Estimates, from a fitted model

ML-estimated compression modulus [GPa]:
gallium hydride (GaH₃): 9
holmium cobalt bromide (HoCoBr₂): 29
iron nickel phosphide (FeNiP): 180
barium manganese oxide (Ba₃Mn₄O₇): 100
strontium magnesium osmium oxide (Sr₂MgOsO₆): 160
manganese magnesium arsenide (Mn₂MgAs₂) (P3̄m1): 52
scandium silver fluoride (ScAg₃F₆): 58
LaHO2: 78
Ru₀.₉₁O₀.₀₈Se₁.₉₂: 150
Ti₀.₈Au₀.₂ intermetallic: 130
Zr₀.₇Hf₀.₃ intermetallic: 100
Sb₇Cl₃: 29
gadolinium titanium telluride (Gd₂Ti₂Te₇): 39
zinc fluoride (ZnF₃): 34
RbFe2P2: 49
KCoMg2F7: 75
CeCoZn intermetallic: 68
SAu: 35
calcium oxide (Ca₂O): 41
NaSc₃CrRhO₈: 170
rubidium bromide (RbBr₃): 8
CsBrO2F2: 13
Cr0.644Se0.276O: 140
lanthanum magnesium germanide (LaMg₂Ge₂): 60